Q: What does ML-RPBE give for a (111) slab of FeV₂O₆ in Pbcn, no. 60?
A: The RPBE adsorption energy of C is 4.02 eV.

Q: What does ML-RPBE give for the (110) surface of ScAg2Si2 in I4/mmm?
A: The E_ads of CO (RPBE) is -0.62 eV.

Q: What does an ML model of the study of adsorption in HSE06 (starting from r2SCAN's structures) give for a (130) slab of Hf₄TiN₆ in Cmcm, no. 63?
A: The E_ads of CO (HSE06) is -1.38 eV.

Task: estimate the ML model of the study of adsorption in HSE06 (starting from r2SCAN's structures) result for a (110) slab of V₃Si₄ in C2/m, no. 12.
Answer: HSE06-calculated oxygen adsorption energy ΔE_O -1.04 eV

Q: What does an ML model of the study of adsorption in HSE06+D4 (starting from r2SCAN's structures) give for a (110) slab of titanium monoaluminide (TiAl) in Pm3̄m, no. 221?
A: The ΔE_ads of N (HSE06-D4) is -2.25 eV.

Task: estimate the ML-DFT-r2SCAN result for a (111) slab of Hf₃Zr₄CN₆ in Fd3̄m, no. 227.
Answer: r²SCAN adsorption energy of H₂O -1.38 eV

Q: What does ML-DFT-r2SCAN give for the (111) surface of ZrNi8InGa6 in Pm-3m?
A: The r²SCAN adsorption energy of NH₃ is -1.07 eV.

Task: estimate the ML model of the study of adsorption in HSE06+D4 (starting from r2SCAN's structures) result for a (100) slab of ScGa in Fm3̄m, no. 225.
Answer: E_ads of CO (HSE06+D4) -1.92 eV

Task: estimate the ML-RPBE result for a (010) slab of TaRhTe₄ in Pmn2₁, no. 31.
Answer: RPBE adsorption energy of O 1.67 eV

Task: estimate the ML-DFT-r2SCAN result for the (001) surface of Zr12Rh57Ir3B in Cm.
Answer: r²SCAN adsorption energy of NH₃ -1.31 eV

Q: What does ML-DFT-r2SCAN give for a (103) slab of NaRhBi in I4/mmm, no. 139?
A: The r²SCAN adsorption energy of H₂O is -0.64 eV.

Task: estimate the ML model of the study of adsorption in HSE06 (starting from r2SCAN+rVV10's structures) result for a (110) slab of Ni₈AlAs₂ in Immm, no. 71.
Answer: HSE06-calculated oxygen adsorption energy ΔE_O 0.14 eV

Task: estimate the ML-RPBE result for the (10-10) surface of ZnTi3As2 in P63/mmc.
Answer: RPBE adsorption energy of H -0.63 eV

Task: estimate the ML model of the study of adsorption in HSE06+D4 (starting from r2SCAN's structures) result for a (201) slab of Dy₉Sc₃Al₄O₂₄ in P2₁3, no. 198.
Answer: E_ads of OH (HSE06+D4) -0.63 eV

Q: What does an ML model of the study of adsorption in HSE06+D4 (starting from r2SCAN+rVV10's structures) give for a (001) slab of AsIn₃Se₂ in I4/mmm, no. 139?
A: The E_ads of CO (HSE06+D4) is -0.17 eV.

Q: What does ML-RPBE give for the (100) surface of ZnCu in P213?
A: The E_ads of CO (RPBE) is -0.49 eV.